A machine-learned model estimated all of the following values to approximate the stated functional; they are not calculations or measurements. Some random noise has been added.

ML-HSE06 hybrid DFT | a complex of one vacancy and four Bi on adjoining lattice sites in diamond-cubic Ge (Fd-3m) with interstitial O attached | incremental binding energy (separate cluster and interstitial minus the combined complex, all neutral) | about 0.4 eV
For substitutional rhenium on the nitrogen site adjacent to an aluminum interstitial defect (Re_{N}–Al_{i}) in sinoite (disilicon dinitride oxide), the pairing energy (neutral pair from neutral constituents, positive if bound) at the ML-HSE06 hybrid DFT level of theory is about 4.1 eV.
According to ML-r²SCAN+rVV10, the relaxed work of adhesion for Sn (100) bonded to MoSi-terminated A15-type Mo3Si (001) with B at 9.5 atoms per nm² in between (remark: this method has passed no lab check, and failed one on pairs that react) equals 1.1 J/m^2.
Question: For a defect pair of substitutional Co on the B site and an interstitial Au atom in h-boron nitride, what is the pairing energy (neutral defects, energy cost of separating the pair) in ML-HSE06 hybrid DFT? Answer: 2.15 eV.
ML-HSE06 hybrid DFT | a substitutional boron dopant neighboring a substitutional hafnium dopant in elemental silicon-I | pairing energy (energy released on pairing) for neutral pair from neutral constituents | about 1.1 eV
In this work, the E_bind (> 0 is attractive) for neutral pair from neutral constituents for Br on N's site next to interstitial B in BN (F-43m) at the ML-HSE06 hybrid DFT level is about -0.8 eV.
In the ML-HSE06 hybrid DFT description of the Ru_{i}–F_{i} pair in alpha-alumina (R-3c), the binding energy Eb for neutral pair from neutral constituents (positive means attraction) is 5.5 eV.
We report the ML-HSE06 hybrid DFT binding energy (positive if they attract) (between neutral defects) for the vacancy-tantalum pair (V_O–Ta_i) in α-tin(II) oxide as 0.2 eV.
For reference, the ML-HSE06 hybrid DFT pair binding energy (neutral defects, energy released on pairing) for the Al interstitial adjacent to As replacing Si ($\mathrm{Al_{i}}$–$\mathrm{As_{Si}}$) in zinc blende SiGe (F-43m, chemically ordered alloy) is about 0.5 eV.
The ML-r2SCAN meta-GGA data give the minimum segregation energy (interface minus semiconductor interior, at the most favourable site) for the YGe (CrB type)/Si (111) interface with an extra Nb atom between lattice sites (remark: an idealized interface) as -1.54 eV.
Result for Y (0001) on TaN (10-11) (ε-TaN type) with 7.2 atoms of S per square nanometre trapped beneath the film (remark: this method has passed no lab check, and failed one on pairs that react), ML-r²SCAN+rVV10 level, relaxed film-substrate work of separation: 2.9 J/m^2.
Q: What is the ML-r2SCAN meta-GGA segregation energy (negative when the best interface site is more stable than a site inside the semiconductor) for substitutional Be on the Si site at the interface that Si (001) forms with AuCu3 (remark: an idealized interface)? A: about -1.90 eV.
Based on ML-r2SCAN meta-GGA, the segregation energy per dopant atom for a-La0.6Al0.4O1.5 on Ge (001) with the Li interstitial at the interface (remark: an idealized interface; a learned potential made the glass) is estimated at -2.5 eV.
For molybdenum disilicide-type WSi2 (101) covered first with a sheet density of 4.6e14 S atoms per cm² and then with CuAu (101) (remark: this method has passed no lab check, and failed one on pairs that react), the relaxed separation energy per unit area expected from ML-r²SCAN+rVV10 is 1.33 J/m^2.
In the ML-r2SCAN meta-GGA description of an interface holding 4.6 atoms/nm² of S between Mg (0001) and W-terminated tungsten carbide-type WC (0001) (remark: not checked against measurements), the interfacial work of separation (both surfaces relaxed, impurity retained by the one that binds it more strongly) is about 1.2 J/m^2.
